Estimates, from a fitted model

Columns: ML-estimated volume per atom [Å³]; ML-estimated volume modulus [GPa]
AgCdOI 22.9 41.2
Rb<sub>3</sub>AsI<sub>6</sub>O<sub>10</sub> 22.7 24.1
EuGe<sub>3</sub>As 22.6 55
RbTbAs4O12 15.01 54
Ca2InO6Sb 12.45 159
Ca<sub>2</sub>MnZnO<sub>6</sub> 11.19 144
Sm<sub>8</sub>Mg<sub>3</sub>Tl<sub>2</sub>Te<sub>4</sub>Se<sub>12</sub> 28.5 46.3
CsZnFeSe<sub>3</sub> 29.1 22.8
Cd<sub>0.03</sub>Hg<sub>0.97</sub>Te 33.6 43.1
CsAsH<sub>6</sub>O<sub>7</sub>F<sub>3</sub> 12.79 14.6
FeSiF₆ 11.85 32.5
TlBi0.82Y0.18O3 14.83 100
YMg<sub>2</sub>Bi<sub>2</sub>S<sub>2</sub>O<sub>4</sub> 16.55 76
molybdenum oxydibromide 22.6 27.5
LiNdTl<sub>3</sub>F<sub>7</sub> 16.97 39.4
Na<sub>2</sub>Os<sub>3</sub>C<sub>8</sub>S<sub>2</sub>O<sub>8</sub> 18.06 26.1
RbGaCl<sub>3</sub> 29.4 14.8
triclinic NaCa<sub>2</sub>Mn<sub>2</sub>Si<sub>5</sub>HO<sub>15</sub> (P-1, no. 2) 11.81 91
Sr₃DyTe₂O₉ 15.78 78
AlSb<sub>2</sub>Se<sub>2</sub>Sn<sub>4</sub> 28.2 40.1
Mn<sub>2.25</sub>Co<sub>0.75</sub>PtN 12.23 162
MnAgAs2 (Fm-3m) 18.27 63
C₄F₁₀CaON₂Cl 14.63 10.0
Sn<sub>2</sub>As<sub>3</sub> 24.0 51